Surrogate-model predictions

| crystal | functional | work of separation [J/m²] |
|---|---|---|
| P63/mmc Tc(0001) on P63/mmc PdTe(10-10) | surrogate r²SCAN+rVV10 | 2.64 |